Surrogate-model predictions

Calculations on a single Ta atom replacing Hf adjacent to Ti substituting for Hf in polar orthorhombic HfO2 with ML-predicted HSE06 yield a complex binding energy for total charge -3 of -0.1 eV.